Output of a DFT surrogate (not first-principles results)

## FrFe3(TeO3)2F6 (P-3m1), at 300 kelvin
ML-r2SCAN+U results
lattice thermal conductivity (c): 0.77 W/(m K)

## Ba2S3 (Cmc2_1), at 300 kelvin
ML-r2SCAN+rVV10 results
lattice thermal conductivity (c): 0.73 W/(m K)

## LiHoO2 (Pnma), at 300 kelvin
ML-r²SCAN results
lattice thermal conductivity (c): 5.4 W/(m K)

## BaSr2CaGa4O10 (P2/m), at 300 K
ML-r2SCAN+U results
lattice thermal conductivity (c): 1.71 W/(m K)

## ordered HfSe0.5S1.5 (P-3m1), at 300 kelvin
ML-r2SCAN+rVV10 results
lattice thermal conductivity (c): 2.15 W/(m K)

## CaNd2NiO5 (Immm), at 300 kelvin
ML-r2SCAN+U results
lattice thermal conductivity (c): 1.98 W/(m K)

## Ba3Sc2TeO9 (P6_3mc), at 300 kelvin
ML-r²SCAN results
lattice thermal conductivity (c): 1.82 W/(m K)

## ZnInAsSe (R3m), at 300 kelvin
ML-r2SCAN+rVV10 results
lattice thermal conductivity (c): 9.1 W/(m K)